Calculated results with some random noise added

| Crystal | Space group | Case | Functional | Remark | Result |
|---|---|---|---|---|---|
| α-quartz germanium dioxide | #152 | complex formed by an yttrium atom occupying a germanium lattice site and an aluminum atom occupying a germanium lattice site | approximate DFT-HSE06 | Al_Ge–Y_Ge can rearrange into a lower defect; Y_Ge can rearrange into a lower defect | binding energy (isolated defects minus complex) for Al_Ge′ + Y_Ge× -> (Al_Ge-Y_Ge)′ 0.5 eV |
| AlN (aluminum nitride) | - | complex formed by a native nitrogen interstitial and a sulfur atom occupying a nitrogen lattice site | approximate DFT-HSE06 | S_N–N_i(+4) has rearranged away from the named sites; S_N–N_i(+4) may not be converged | binding energy (isolated defects minus complex) for S_N• + Nᵢ••• -> (S_N-Nᵢ)•••• -0.66 eV |
| α-quartz silica | #154 | complex formed by a germanium atom occupying a silicon lattice site and a gallium atom occupying a silicon lattice site | approximate DFT-HSE06 | - | binding energy (isolated defects minus complex) for Fermi level at the conduction band minimum -0.41 eV |
| 4H-silicon carbide | - | complex formed by a scandium atom occupying a silicon lattice site and an arsenic atom occupying a silicon lattice site | approximate DFT-HSE06 | - | binding energy (isolated defects minus complex) for Fermi level at the conduction band minimum 0.33 eV |